Estimated by a model fitted to DFT

4H-SiC, migration of the Sn_Si–V_Si pair, q = -1 by ML-r2SCAN -> migration barrier 3.73 eV